# Output of a DFT surrogate for real and hypothetical materials (not first-principles results)

film of Sr3V on a-SiO2; ML-DFT-r2SCAN (remark: a learned potential made the glass; this method failed a lab check); effective work function 2.91 eV
Ba2Si (Fm-3m, no. 225), (110)-oriented surface; ML-DFT-r2SCAN; surface energy σ 0.45 J/m^2
AlGeBO5 (Pnnm), Ge and Al on each other's sites, charge: 0; ML-DFT-r2SCAN; ΔE for site exchange of a nearby atom pair 0.86 eV
TiNb14In (P4/mmm, no. 123); ML-DFT-r2SCAN; Drude plasma energy ħΩ_p 5.11 eV
Hf4CN3 (C2/m, no. 12), neutral Va_N, at the N-rich extreme; ML-DFT-r2SCAN; formation energy E_f 3.56 eV
K on Ge(110); ML-r2SCAN with HSE06 band edges (remark: this method failed a lab check); Schottky barrier Φn 0.70 eV
CsRbPdS2 (Imm2, no. 44); ML-evGW0; estimated band-gap energy 2.68 eV
Sm2MgRh2 (Immm); ML-DFT-r2SCAN; bulk modulus B 89 GPa
MnTiSiO5 (P-1, no. 2), (01-2)-oriented surface; ML-r2SCAN+U; surface energy σ 0.97 J/m^2
CaBiFeTiO6 (R3); ML-HSE06, on the structure from r2SCAN+U; electronic dielectric constant 5.46
C12H18Cl2B2O2 (P-1); ML-DFT-HSE06; estimated band-gap energy 4.29 eV
Ba2AgZn (R3m, no. 160); ML-r2SCAN+rVV10; bulk modulus B 15.4 GPa